Ga(010)/ML MoTe₂ junction; ML-r2SCAN+rVV10; unrelaxed work of adhesion 0.64 J/m2
NbS₂/ML PbI₂ junction; ML-r2SCAN+rVV10; unrelaxed work of adhesion 0.20 J/m2
Au(111)/ML GaSe junction; ML-r2SCAN+rVV10; unrelaxed work of adhesion 0.50 J/m2
Cd(10-10)/ML MoS₂ junction; ML-r2SCAN+rVV10; unrelaxed work of adhesion 0.44 J/m2
NiAl(110)/ML BiOCl junction; ML-r2SCAN+rVV10; unrelaxed work of adhesion 0.25 J/m2
monolayer SnS2 on Fe(110); ML-r2SCAN+rVV10; unrelaxed work of adhesion 5.84 J/m2
AuIn₂(111)/ML Sb₂Te₃ junction; ML-r2SCAN+rVV10; unrelaxed work of adhesion 0.51 J/m2
ZrTe₂/ML PtS₂ junction; ML-r2SCAN+rVV10; unrelaxed work of adhesion 0.25 J/m2
monolayer ZrNCl on Pt(111); ML-r2SCAN+rVV10; unrelaxed work of adhesion 0.40 J/m2
monolayer MoS2 on PtTe; ML-r2SCAN+rVV10; unrelaxed work of adhesion 0.33 J/m2
TiS₂/ML BiOBr junction; ML-r2SCAN+rVV10; unrelaxed work of adhesion 0.23 J/m2
CuZn(110)/ML WS₂ junction; ML-r2SCAN+rVV10; unrelaxed work of adhesion 0.53 J/m2
TiN(100)/ML PdS₂ junction; ML-r2SCAN+rVV10; unrelaxed work of adhesion 1.14 J/m2
TiTe₂/ML MoSSe (S side down) junction; ML-r2SCAN+rVV10; unrelaxed work of adhesion 0.28 J/m2
Al(110)/ML α-In₂Se₃ (octahedral In down) junction; ML-r2SCAN+rVV10; unrelaxed work of adhesion 1.70 J/m2
graphite/ML BiOBr junction; ML-r2SCAN+rVV10; unrelaxed work of adhesion 0.26 J/m2